Neural-network predictions for real and hypothetical materials.

Antisite Mg on the P sublattice (Mg_P) in AcAgMgP2 in P3m1, trigonal (optimal growth conditions for forming the defect) was studied in ML-r2SCAN+rVV10 with HSE06 band edges (remark: further charges may be stable), where its defect formation energy at mid-gap equals 3.23 eV.

A Ba self-interstitial (Ba_i) in Ba2Ge in Pnma, orthorhombic (optimal growth conditions for forming the defect) was studied in ML-r2SCAN with HSE06 band edges (remark: further charges may be stable), where its defect formation energy at mid-gap equals 1.65 eV.

An O monovacancy (V_O) in Lu6Mg4O22Sn3Y2 in P-1, triclinic (optimal growth conditions for forming the defect) was studied in ML-r2SCAN with HSE06 band edges (remark: further charges may be stable), where its defect formation energy at mid-gap equals 1.83 eV.

An interstitial H atom (H_i) in Ge2In2S3 in P2221, orthorhombic (optimal growth conditions for forming the defect) was studied in ML-r2SCAN+rVV10 with HSE06 band edges (remark: further charges may be stable), where its defect formation energy at mid-gap equals 1.20 eV.

A Ta monovacancy (V_Ta) in O9Sr4Ta2 in P21/c, monoclinic (optimal growth conditions for forming the defect) was studied in ML-r2SCAN with HSE06 band edges (remark: further charges may be stable), where its defect formation energy at mid-gap equals 3.35 eV.

An interstitial As atom (As_i) in NaO3P in P-1, triclinic (optimal growth conditions for forming the defect) was studied in ML-r2SCAN with HSE06 band edges (remark: further charges may be stable), where its defect formation energy at mid-gap equals 3.70 eV.

Mg on Lu's site in Lu2Pt2O7 in Fd-3m (in the growth that favours it most) was studied in ML-r2SCAN with HSE06 band edges (remark: further charges may be stable), where its defect formation energy at mid-gap equals 0.19 eV.

Within an ML model of the study of a defect (r2SCAN, against HSE06's band edges, with one trapped carrier's self-interaction removed), Zr on Ta's site in ScTaO4 in P2/c (remark: further charges may be stable) is found to have a ΔH_f of the defect at E_F = E_VBM + E_g/2 in its most favorable growth limit of 0.00 eV.

Within ML-r2SCAN with HSE06 band edges, a Ti self-interstitial (Ti_i) in Nd2O5Se2Ti2 in I4/mmm, tetragonal (optimal growth conditions for forming the defect) (remark: further charges may be stable) is found to have a defect formation energy at mid-gap of 1.25 eV.

Antisite Se on the Si sublattice (Se_Si) in Ge2Se4Si in P21/c, monoclinic (optimal growth conditions for forming the defect) was studied in ML-r2SCAN+rVV10 with HSE06 band edges (remark: further charges may be stable), where its defect formation energy at mid-gap equals 1.85 eV.

Ag substituting for In (Ag_In) in InP2 in P43212, tetragonal was studied in an ML model of the study of a defect (r2SCAN, against HSE06's band edges) (remark: further charges may be stable), where its ΔH_f of the defect at E_F = E_VBM + E_g/2 in its most favorable growth limit equals 1.13 eV.

Si on S's site in Ag2HgSiS4 in I-4 was studied in an ML model of the study of a defect (r2SCAN+rVV10, against HSE06's band edges) (remark: further charges may be stable), where its ΔH_f of the defect at E_F = E_VBM + E_g/2 in its most favorable growth limit equals 3.42 eV.